Predictions of a model fitted to DFT for materials that may not exist (not calculations):

Within ML-r2SCAN+rVV10 and PBEsol, orthorhombic CuLaSe3Sr in Pnma is found to have a refractive index n of 2.80.
Sr2Ca5As2F24 in P21 was studied in ML-r2SCAN meta-GGA, where its refractive index n equals 1.458.
orthorhombic MgMn2O6 in Pna2_1 was studied in ML-r2SCAN+U and HSE06, where its refractive index n equals 2.65.
Within ML-HSE06 hybrid DFT, Li2Cr(SO4)2 in P21/c is found to have a refractive index n of 1.568.
Within ML-HSE06, of the electrons alone, at long wavelengths, aragonite-type BLaO3 is found to have a refractive index n of 1.84.
Within ML-r2SCAN meta-GGA, rhombohedral Ge3Ir2Te3 in R-3 is found to have a refractive index n of 3.98.
monoclinic Ba2MoO6Y in C2/m was studied in ML-HSE06 hybrid DFT, where its refractive index n equals 2.14.
Within ML-r2SCAN, of the electrons alone, at long wavelengths, monoclinic Be2Cl8LiNa3 in P2_1/c is found to have a refractive index n of 1.603.